Rough figures, taken from calculations and perturbed at random

At the approximate HSE06 level, a C-for-O substitution in ordered Hf<sub>0.5</sub>Zr<sub>0.5</sub>O<sub>2</sub> [Pc] (modeled as an ordered alloy) shows an E<sub>c</sub> − ε(+2/+3) of 2.8 eV.
At the approximate HSE06 level, a Be-for-Si substitution complexed with a Ga-for-Si substitution in 4H-SiC shows an E<sub>c</sub> − ε(−2/−1) of 2.53 eV.
According to approximate HSE06, a C-for-Al substitution complexed with a Zr-for-Al substitution in corundum (Al<sub>2</sub>O<sub>3</sub>) (remark: C_Al–Zr_Al(-2) has rearranged away from the named sites; the host may rearrange around C_Al–Zr_Al(-2); C_Al–Zr_Al(-3) has rearranged away from the named sites; the host may rearrange around C_Al–Zr_Al(-3)) has an E<sub>c</sub> − ε(−3/−2) of 2 eV.
According to approximate HSE06, Nb on Zr's site next to Sc on Zr's site in monoclinic ZrO2 [P21/c] has an E<sub>c</sub> − ε(0/+1) of 4.74 eV.